Within ML-r2SCAN+rVV10, TiAl (101) bonded to W-terminated WC (0001) (remark: this method failed a lab check) is found to have an interfacial cleavage energy of 4.6 J/m^2.

Co (0001) bonded to BeAl$_{2}$O$_{4}$ (101) was studied in ML-r2SCAN+rVV10 (remark: this method failed a lab check), where its interfacial cleavage energy equals 1.4 J/m^2.

Pb (111) bonded to Y$_{2}$Si$_{2}$O$_{7}$ (111) was studied in ML-r2SCAN+rVV10 (remark: this method failed a lab check), where its interfacial cleavage energy equals 0.4 J/m^2.

NiAl (110) bonded to V-terminated SrVO$_{3}$ (001) was studied in ML-r2SCAN+rVV10 (remark: this method failed a lab check), where its interfacial cleavage energy equals 1.6 J/m^2.